Output of a DFT surrogate

Within ML-r²SCAN, a-HfO₂ covered by crystalline Hf₃TiC₄, with 2 interfacial O atoms per nm² (remark: a learned potential made the glass; this method failed a lab check) is found to have an effective work function of 3.65 eV.
monolayer InSe supported on ZrN(100) was studied in ML-r2SCAN+rVV10, where its unrelaxed work of separation equals 1.70 J/m².
Within ML-r²SCAN, the (001) face of Ca₄Fe₇IrS₄O₁₀ (space group P1̄) (from the bulk band edges) is found to have an ionization energy of 4.80 eV.
a PbZrₓTi₁₋ₓO₃ (x = 0.75)/BaTiO₃ heterostructure, strained to PbHf₀.₂₅Sn₀.₇₅O₃ (001) was studied in an ML model of a dielectric-dependent hybrid with spin–orbit coupling (remark: this method failed a lab check), where its hole barrier from the first layer into the second equals 0.54 eV.
Within ML-r²SCAN, Sn₂As₃O₁₀ (space group Cm) is found to have a predicted band gap of 1.50 eV.
melt-quenched amorphous 64.7Nb₂O₅–27.6HfO₂–7.8Al₂O₃ (mol%) was studied in ML-r2SCAN+rVV10 (remark: a learned potential made the glass), where its density equals 4.83 g/cm³.
The (102̄) face of GeSe (space group P2₁/c) was studied in ML-r2SCAN+rVV10, where its surface energy equals 0.28 J/m².
Ti3Co9Ru3O25 (space group Immm) was studied in ML-r²SCAN, where its phonon-limited resistivity at 300 K equals 64 μΩ cm.
Within ML-HSE06, Ca₂Co₂Cu₂Ti₂O₁₁ (space group P4/mmm) is found to have a predicted band gap of 1.66 eV.
an ErBi/AlP(001) Schottky junction was studied in ML-r2SCAN with HSE06 band edges (remark: this method failed a lab check; 4f levels left out), where its electron barrier equals 0.49 eV.
Within ML-r²SCAN, HfMg2Al4Ga (space group Fm-3m) is found to have a phonon-limited resistivity at 300 K of 12.6 μΩ cm.
Sr₄La₄Al₁₃Pt₁₀ (space group P6̄m2) was studied in ML-r²SCAN, where its predicted band gap equals 0.00 eV.
monolayer ZrS₃ supported on TiSe₂ was studied in ML-r2SCAN+rVV10, where its unrelaxed work of separation equals 0.28 J/m².
Within ML-r2SCAN+rVV10, CsK₂Tm₉Te₁₂ (space group P3̄m1) is found to have a formation energy of -1.56 eV per atom.
Ni3B on InAs(001) was studied in ML-r2SCAN with HSE06 band edges (remark: this method failed a lab check), where its electron barrier equals -0.31 eV.
Within ML-r2SCAN+rVV10 with HSE06 band edges, F-43m CdSe(110) on P4/nmm LaOF(100) is found to have a valence offset (film less substrate) of 1.88 eV.
Within ML-HSE06, the (011̄1) face of Al₁₃SbP₁₀S₃ (space group P3) (from the bulk band edges) is found to have an ionization energy of 6.01 eV.
Within ML-r2SCAN+rVV10, Zn(0001) on top of K-terminated KMgF₃(001) (cubic perovskite structure) (remark: this method failed a lab check) is found to have a work of separation of 0.28 J/m².
Within ML-HSE06 with spin–orbit coupling, Al0.125Ga0.875N/In0.25Ga0.75N on ZnO(0001) (remark: this method failed a lab check) is found to have a hole barrier from the first layer into the second of -0.28 eV.
Within ML-r2SCAN+rVV10 with HSE06 band edges, Bi on In's site in BiIn3Se6 (space group P21/m) (in the growth that favours it most) (remark: further charges may be stable) is found to have a formation energy with Fermi level in mid gap of 0.13 eV.
Within ML-r2SCAN with HSE06's shift, amorphous Al40P33Na27 oxide (remark: a learned potential made the glass; this method failed a lab check) is found to have a predicted Tauc gap of 6.44 eV.
The (210) face of Ti₃Cu₂ (space group P4/mbm) was studied in ML-r²SCAN, where its work function equals 3.98 eV.
Within ML-HSE06 with spin–orbit coupling, an AlₓGa₁₋ₓAs (x = 0.125)/GaAs₀.₆₂₅P₀.₁₈₇₅Sb₀.₁₈₇₅ heterostructure, strained to Ge₀.₈₇₅Sn₀.₁₂₅ (001) (remark: this method failed a lab check) is found to have a hole barrier from the first layer into the second of -0.19 eV.
Within ML-r²SCAN, Li5Y2Tl5 (space group C2/m) is found to have a shear modulus of 21.9 GPa.